These calculated values have been blurred a little, so none is exact

Within approximate r²SCAN, Feᵢ migration in tin dioxide (SnO₂) [No. 136] (rutile, q=+3, unpaired electrons: 5) is found to have a migration barrier along [0 0 1] of 0.54 eV.

Within approximate r²SCAN, v_Si-mediated Se_Si diffusion in silicon carbide (SiC) [No. 216] (3C, q=0, unpaired electrons: 2) (remark: In r2SCAN the search met a form with two or more host atoms on other elements' sites, 1.6 eV under the path's top) is found to have a migration barrier for 3D diffusion of 5.47 eV.

Within approximate HSE, Oᵢ migration in gallium arsenide (GaAs) (q=0) is found to have a migration barrier for 3D diffusion of 1.56 eV.